Estimates, from a fitted model

For each compound: ML-estimated cell parameter a [Å]; ML-estimated formation energy [eV per atom]; ML-estimated volume per atom [Å³]; ML-estimated shear modulus G [gigapascals]
Ca2BrN [#166] | 3.678 -1.66 20 41
Co9Si4I2 [#121] | 5.926 -0.32 14.2 51
LuZn7Pd3 [R-3c] | 8.72 -0.51 15.5 46
BrO7Rb3Ru2 [#194] | 6.33 -1.45 19.4 13
K0.42Ni4Sb10.42Sn1.58 [#204] | 9.91 -0.20 23 42
barium europium titanium oxide (Ba0.38Eu0.62TiO3) [#221] | 3.892 -3.45 12.3 100
Bi0.15Lu0.85CrO4 [I41/amd] | 7.72 -2.56 13.2 50
TaAg3Se4 [P-43m] | 6.43 -0.45 28 10
CdPt3 [P4/mmm] | 3.679 -0.21 15.7 63
Li6Y3Mg2 intermetallic [#139] | 7.42 -0.06 24 13
BaCu2Sn2 intermetallic [#139] | 4.634 -0.39 23 27
sodium ytterbium copper phosphide (NaYbCu2P2) [#164] | 3.945 -0.76 16.8 35
strontium nickel arsenide (SrNi4As12) [#204] | 8.86 -0.33 18.1 53
niobium titanium iron antimonide (Nb0.9Ti0.1FeSb) [#216] | 6.155 -0.34 17.3 80
Ir0.42Sn0.58O2 [P42/mnm] | 4.597 -1.47 11.5 90
Cu2.05Mn0.98Sn0.99S3.88O0.12 [#121] | 5.498 -0.61 20 24
HfTeAl [P-62c] | 4.381 -0.70 23 41
ScSi0.13Be12.87 [Fm-3c] | 9.55 -0.19 9.2 130
LiCdRhF6 [P-31c] | 4.980 -2.30 12.2 27
MnTlS6Sb3 [#159] | 7.82 -0.45 25 15
Bi4Br7 [R-3m] | 5.660 -0.63 34 7.7
Tm2Se2O7 [Fd-3m] | 9.88 -2.39 13.6 40
cerium molybdenum germanide (CeMoGe) [#129] | 4.323 -0.57 21 43
EuSi3Au [I4mm] | 4.354 -0.48 19.0 48